Estimates, from a fitted model

# ML-estimated direct band-gap energy [electron-volts]; ML-estimated band-gap energy [eV]
LaO(OH): 5.5 5.3
C1.2Cd1.8H4O2: 4.2 3.7
Ag<sub>3</sub>AsI<sub>4</sub>: 1.7 1.8
Co0.98Ag0.02O: 2.7 2.8
Si<sub>3</sub>As<sub>3</sub>Ni: 1.0 0.8
(CH<sub>3</sub>LiH<sub>3</sub>)<sub>3</sub>Bi<sub>2</sub>Cl<sub>9</sub>: 4.0 3.0
orthorhombic Ge<sub>0.8</sub>Sn<sub>0.2</sub>S [Pnma, orthorhombic]: 1.5 1.4
Nb2Tl3AsSe11: 1.4 1.2
CaTi<sub>4</sub>Pb<sub>3</sub>O<sub>12</sub>: 3.4 3.4
Ga<sub>1.69</sub>Fe<sub>0.31</sub>O<sub>3</sub>: 3.8 3.2
Nb<sub>2</sub>Cu<sub>4</sub>O<sub>9</sub>: 2.1 2.4
AlAs<sub>0.9</sub>P<sub>0.1</sub>: 2.3 2.2
Cs<sub>2</sub>Cd<sub>5</sub>Zn<sub>2</sub>S<sub>4</sub>Se<sub>4</sub>: 2.6 2.5
GaNdP2: 1.3 1.1
Na<sub>2</sub>Co<sub>0.05</sub>Pd<sub>0.95</sub>Si<sub>2</sub>: 1.0 1.0
Sn<sub>0.14</sub>Ge<sub>0.86</sub>S: 1.5 1.5
Li<sub>2</sub>Sb<sub>4</sub>S<sub>11</sub>: 2.0 1.8
Bi2Te2.84Se0.16: 0.13 0.19
La<sub>1.03</sub>Bi<sub>0.97</sub>S<sub>3</sub>: 1.3 1.0
Eu<sub>5</sub>Si<sub>2</sub>As<sub>6</sub>: 1.0 0.8
SnBi<sub>2</sub>Se<sub>4</sub>: 0.52 0.38
AuPO4: 3.0 2.7
Cs2AgBiBr2.3I3.7: 2.2 2.1
NiIn<sub>6</sub>Te<sub>10</sub>: 0.78 0.69
hexagonal Bi<sub>2</sub>H<sub>18</sub>C<sub>3</sub>Br<sub>9</sub>O<sub>3</sub> [P6<sub>3</sub>/mmc, hexagonal]: 3.2 2.5
PrMoN<sub>3</sub>: 2.0 1.2
Mo0.92V0.08Se2: 1.2 1.3
SnIn<sub>6</sub>S<sub>10</sub>: 2.4 1.9
Cr<sub>0.9</sub>Rh<sub>0.1</sub>AgSe<sub>2</sub>: 0.68 0.47
Mg<sub>6</sub>In<sub>5</sub>Ag<sub>5</sub>Sn<sub>4</sub>S<sub>24</sub>: 2.5 2.1
Cd<sub>0.02</sub>Hg<sub>0.98</sub>S: 1.5 1.6
K<sub>2</sub>CoN<sub>2</sub>: 1.5 1.0